These calculated values have been blurred a little, so none is exact

Q: What does approximate HSE06 give for a Si atom occupying a Hf site paired with a vacancy on the Hf site in HfO2 (space group Pca21) (remark: the host may rearrange around Si_Hf–v_Hf(0); v_Hf(0) can rearrange into a lower defect; the host may rearrange around v_Hf(0); v_Hf can rearrange into a lower defect)?
A: The binding energy (positive if they attract) (Si_Hf(0) + v_Hf(0) → Si_Hf–v_Hf(0)) is 1.38 eV.

Q: What does approximate HSE06 give for the Hf_La-V_La complex in hexagonal La2O3 (remark: Hf_La–v_La(-4) may not be converged)?
A: The binding energy (attraction positive) for Hf_La(-1) + v_La(-3) → Hf_La–v_La(-4) is -0.23 eV.